These calculated values have been blurred a little, so none is exact.

With exchange and correlation described by approximate r2SCAN+rVV10 with HSE06 band edges, the Schottky barrier height for holes for a SrTl(110) contact on MoO$_3$(100) (remark: this method failed a lab check: a barrier's change between two metals on one substrate) is 3.12 eV.
If you need the Schottky barrier height for holes for the La$_5$Si$_3$/CdS(10-10) interface (remark: this method failed its lab check), approximate r2SCAN with HSE06 band edges gives about 2.23 eV.
For the TaB/GaN(0001) interface (remark: this method failed its lab check), the approximate r2SCAN with HSE06 band edges Schottky barrier height for holes is about 1.6 eV.
Evaluating the Schottky barrier height for holes for the CrB/AlGaSb$_2$(001) interface (remark: this method failed its lab check) with approximate r2SCAN with HSE06 band edges gives about 0.3 eV.
For the NiAs$_2$/InGaP$_2$(110) interface (remark: this method failed its lab check), the Schottky barrier height for holes at the approximate r2SCAN with HSE06 band edges level of theory is 0.7 eV.
Note that the approximate r2SCAN with HSE06 band edges Schottky barrier height for holes for the InBi/GaN(10-10) interface (remark: this method failed its lab check) is 1.9 eV.
Going by approximate r2SCAN with HSE06 band edges, the Schottky barrier height for holes for ScB12 on Si(111) (remark: this method failed its lab check) should be about 1.01 eV.
Turning to a ThTe(100) contact on WO$_3$(001) (remark: this method failed a lab check: a barrier's change between two metals on one substrate), the approximate r2SCAN+rVV10 with HSE06 band edges Schottky barrier height for holes amounts to 3.1 eV.
Modelling the Ni$_2$Ga$_3$/AlN(0001) interface (remark: this method failed its lab check) with approximate r2SCAN with HSE06 band edges, one finds that the Schottky barrier height for holes is 3.44 eV.
According to approximate r2SCAN with hybrid band edges, the ΔE$_v$ (barrier for holes) for a-Ti$_{0.7}$Al$_{0.3}$O$_{1.85}$ on top of SiGe$_3$ (remark: a learned potential made the glass; this method failed its lab check) equals about 3.3 eV.
For a TmAu(111) contact on LuPO$_4$(110) (remark: this method failed a lab check: a barrier's change between two metals on one substrate; 4f levels left out), approximate r2SCAN+rVV10 with HSE06 band edges gives the Schottky barrier height for holes as about 5.37 eV.
The short answer is that the approximate r2SCAN with HSE06 band edges Schottky barrier height for holes for the LaB$_6$/c-BN(001) interface (remark: this method failed its lab check) is about 3.60 eV.
Note that the approximate r2SCAN with HSE06 band edges Schottky barrier height for holes for Nb3Zr on amorphous ZrO2 (remark: a learned potential made the glass; doubtful) is 4.37 eV.
With the approximate r2SCAN with HSE06 band edges functional, the Schottky barrier height for holes for the ErAs/β-Ga$_2$O$_3$(100) interface (remark: this method failed its lab check; 4f levels left out) works out to 2.84 eV.
At the approximate r2SCAN with HSE06 band edges level, the Schottky barrier height for holes for the Cr$_3$Ge/InGaAs$_2$(001) interface (remark: this method failed its lab check) is 0.54 eV.
Estimated Schottky barrier height for holes for a Pd$_3$Sn(110) contact on TiO$_2$(112) (I4$_1$/amd) (remark: this method failed a lab check: a barrier's change between two metals on one substrate) (approximate r2SCAN+rVV10 with HSE06 band edges): 3.0 eV.
Approximate r2SCAN with HSE06 band edges predicts the Schottky barrier height for holes for the TiB/β-Ga$_2$O$_3$(100) interface (remark: this method failed its lab check) to be about 3.44 eV.
The approximate r2SCAN+rVV10 with HSE06 band edges result for the Schottky barrier height for holes of Fm-3m Pd(100) on Pnma SrZrO3(101) (remark: this method failed a lab check: a barrier's change between two metals on one substrate) is about 2.87 eV.
